TiZn2 on ZnO(000-1) | ML-r2SCAN with HSE06 band edges (remark: this method failed a lab check) | electron injection barrier: 0.2 eV
LaOs2/InAlP2(001) contact | ML-r2SCAN with HSE06 band edges (remark: this method failed a lab check) | electron injection barrier: 0.8 eV
TiSi2/diamond(111) contact | ML-r2SCAN with HSE06 band edges (remark: this method failed a lab check) | electron injection barrier: 4.0 eV
PtSn/Cd2SeTe(001) contact | ML-r2SCAN with HSE06 band edges (remark: this method failed a lab check) | electron injection barrier: 0.1 eV
NiGe/N-terminated diamond(110) contact | ML-r2SCAN with HSE06 band edges (remark: this method failed a lab check) | electron injection barrier: 2.4 eV
Au3Cu/CdS(0001) contact | ML-r2SCAN with HSE06 band edges (remark: this method failed a lab check) | electron injection barrier: 0.5 eV
FeB4 on diamond(001) | ML-r2SCAN with HSE06 band edges (remark: this method failed a lab check) | electron injection barrier: 4.6 eV
NbB2/6H-SiC(000-1) contact | ML-r2SCAN with HSE06 band edges (remark: this method failed a lab check) | electron injection barrier: 0.3 eV
NbPd3/diamond(111) contact | ML-r2SCAN with HSE06 band edges (remark: this method failed a lab check) | electron injection barrier: 4.1 eV
YSn3/GaN(000-1) contact | ML-r2SCAN with HSE06 band edges (remark: this method failed a lab check) | electron injection barrier: 0.5 eV
Hf3Rh5/AlSb(110) contact | ML-r2SCAN with HSE06 band edges (remark: this method failed a lab check) | electron injection barrier: 0.9 eV
ZrIr2 on AlGaN2(0001) | ML-r2SCAN with HSE06 band edges (remark: this method failed a lab check) | electron injection barrier: 1.6 eV
Pt3Zn on 3C-SiC(110) | ML-r2SCAN with HSE06 band edges (remark: this method failed a lab check) | electron injection barrier: 0.7 eV
Ta2C on Ga2AsSb(001) | ML-r2SCAN with HSE06 band edges (remark: this method failed a lab check) | electron injection barrier: 0.0 eV
ZrB12/6H-SiC(0001) contact | ML-r2SCAN with HSE06 band edges (remark: this method failed a lab check) | electron injection barrier: 0.6 eV
ReB2/N-terminated diamond(110) contact | ML-r2SCAN with HSE06 band edges (remark: this method failed a lab check) | electron injection barrier: 2.4 eV
Ni3Sn4/AlGaAs2(110) contact | ML-r2SCAN with HSE06 band edges (remark: this method failed a lab check) | electron injection barrier: 1.0 eV
Fe3Si on SiGe(001) | ML-r2SCAN with HSE06 band edges (remark: this method failed a lab check) | electron injection barrier: 0.6 eV
Ti3Pd5/InAlAs2(110) contact | ML-r2SCAN with HSE06 band edges (remark: this method failed a lab check) | electron injection barrier: 0.5 eV
Ti2Ga/diamond(001) contact | ML-r2SCAN with HSE06 band edges (remark: this method failed a lab check) | electron injection barrier: 3.7 eV
CaMg2/H-terminated diamond(111) contact | ML-r2SCAN with HSE06 band edges (remark: this method failed a lab check) | electron injection barrier: 4.0 eV
V3Si/3C-SiC(001) contact | ML-r2SCAN with HSE06 band edges (remark: this method failed a lab check) | electron injection barrier: 0.3 eV
ScB2/c-BN(001) contact | ML-r2SCAN with HSE06 band edges (remark: this method failed a lab check) | electron injection barrier: 2.7 eV
NbCrN/AlGaN2(10-10) contact | ML-r2SCAN with HSE06 band edges (remark: this method failed a lab check) | electron injection barrier: 1.7 eV